Formula, Space group, Theory, Electron band mass [m_0]
HgZr₂I₄, C2/m, ML-r2SCAN+rVV10, 0.89
Cs2NiSe16, P-4b2, ML-r2SCAN+rVV10, 1.26
Cs₂ZrO₃, Cmme, ML-r2SCAN+rVV10, 0.57
Ge24H24FeN6O2S2, P-1, ML-r2SCAN+rVV10, 1.80